Formula & Symmetry & System & Method & Remark & Result \\
\hline
Ga6Zn2In & P4/mmm & - & ML-r2SCAN & - & plasma frequency ωp 8.71 eV \\
C6H2I3OTl & C2/c & (10-1) surface, from the bulk band edges & ML-HSE06 & - & E_vac − E_VBM 5.46 eV \\
Ta3Nb on amorphous SiO2 & - & - & ML-r2SCAN & a learned potential made the glass; this method failed a lab check & effective gate work function φm,eff 4.00 eV \\
amorphous Sn45In28Si27 oxide & - & - & ML-r2SCAN & a learned potential made the glass & total dielectric constant (electronic + ionic) 11.8 \\